Output of a DFT surrogate for real and hypothetical materials (not first-principles results):

ML-r2SCAN run on tetragonal Ag4PtLa5 (space group P4/mmm) finished: formation energy = -0.43 eV/atom
ML-r2SCAN+D3 run on As0.53Se0.41Te0.06 glass (remark: a learned potential made the glass) finished: formation energy = 0.03 eV/atom
an ML model of a learned potential run on Ta0.51Al0.36Y0.13O2.01 glass finished: density = 5.84 g/cm³
ML-r2SCAN with HSE06 band edges run on monoclinic Pr3ONTe2 (space group C2/m), boron substituting for nitrogen (remark: further charges may be stable; 4f levels left out) finished: transition level above valence band (0/-1) = 1.50 eV
ML-HSE06 with spin–orbit coupling run on Zn0.3125Cd0.6875Te/Cd0.9375Mg0.0625Te heterojunction grown on Hg0.125Cd0.875Te(001) (remark: this method failed a lab check) finished: hole barrier from the first layer into the second = 0.09 eV
ML-r2SCAN+rVV10 with HSE06 band edges run on monolayer WS2 on IrO2(110) (remark: this method failed a lab check) finished: electron barrier = 1.56 eV
ML-r2SCAN run on S0.39Ge0.27Sb0.21Te0.13 glass (remark: a learned potential made the glass) finished: static dielectric constant = 21.5
ML-r2SCAN run on amorphous Zr46Sc27Sn27 oxide (remark: a learned potential made the glass) finished: static dielectric constant = 19.7
ML-HSE06 run on cubic Al3Sc2La3S12 (space group Ia-3d) finished: predicted band gap = 2.73 eV
ML-r2SCAN+rVV10 run on film of TiSi2(111) (Fddd) on cubic SrF2(110) (remark: this method failed a lab check) finished: work of separation = 0.47 J/m²
ML-r2SCAN+rVV10 run on MgTa3Te8 (space group Imm2) finished: bulk modulus = 38.0 GPa
ML-r2SCAN+rVV10 run on bilayer of V2NiSe4 (remark: this method failed a lab check) finished: work of separation = 0.375 J/m²
ML-r2SCAN+rVV10 run on Se0.67Ge0.18S0.15 glass (remark: a learned potential made the glass) finished: density = 3.86 g/cm³
ML-HSE06 with spin–orbit coupling run on In0.625Ga0.375As/Zn0.125Mg0.875Se heterojunction grown on InP(001) (remark: this method failed a lab check) finished: electron barrier from the first layer into the second = 1.05 eV
ML-r2SCAN+rVV10 run on orthorhombic InCu5Te4 (space group Fmm2) finished: formation energy = -0.09 eV/atom
ML-r2SCAN+rVV10 with HSE06 band edges run on Bi2Se2Te (space group Pnma), As on Se's site, in the growth that favours it most (remark: further charges may be stable) finished: formation energy with Fermi level in mid gap = 0.66 eV
ML-r2SCAN run on monoclinic Fe3IrB4 (space group Pm), interchange of one Fe atom and one Ir atom, charge: 0 finished: energy to exchange two nearby atoms = -0.13 eV
ML-r2SCAN run on Ba3PbBi6Se13 (space group P21/m) finished: electronic permittivity by r2SCAN = 11.4
an ML model of the study of a defect (r2SCAN, against HSE06's band edges) run on orthorhombic Zn3HgS4 (space group Pmn21), chlorine substituting for sulfur (remark: further charges may be stable) finished: defect's formation energy in mid-gap, under the growth that favours it = 0.46 eV
ML-r2SCAN with HSE06 band edges run on ScGe on In2AsP(001) (remark: this method failed a lab check) finished: electron barrier = -0.24 eV
ML-r2SCAN+rVV10 run on monoclinic PuCa2I6 (space group C2/m) finished: bulk modulus = 13.5 GPa
ML-r2SCAN with HSE06 band edges run on Pt3In/Si(110) Schottky contact, with interfacial Y (remark: this method failed a lab check) finished: electron barrier = 0.62 eV
ML-r2SCAN+rVV10 run on Fd-3m YIr2(111) on Fd-3m Ge(110) (remark: this method failed a lab check) finished: work of separation = 3.10 J/m²
ML-r2SCAN+rVV10 run on Al0.63W0.19Zr0.18O1.88 glass (remark: a learned potential made the glass) finished: Young's modulus = 112 GPa
ML-r2SCAN run on La14YZr (space group P4/mmm) finished: plasma frequency = 2.81 eV
ML-r2SCAN+rVV10 run on NaPt2Te3 (space group P-3m1) finished: shear modulus = 19.1 GPa
ML-r2SCAN run on Ba10Sb4O3 (space group I4/mmm) finished: shear modulus = 21.0 GPa
ML-r2SCAN run on monoclinic Al5Sr3Ge (space group C2/c) finished: plasma frequency = 2.78 eV
ML-r2SCAN+rVV10 run on orthorhombic TcRbO4 (space group Pbcn), (010) surface finished: ionization energy = 7.77 eV
ML-r2SCAN run on Nd2Ti2O7 (space group Fd-3m) finished: mean lattice thermal conductivity with one isotope of each element at 300 K by the Boltzmann equation in r2SCAN = 1.85 W/(m K)
ML-r2SCAN run on orthorhombic AuMn3TlTe4 (space group Ima2) finished: bulk modulus = 21.3 GPa
ML-r2SCAN run on monoclinic Sn2InCa8 (space group C2/m), (100) surface finished: work function = 2.62 eV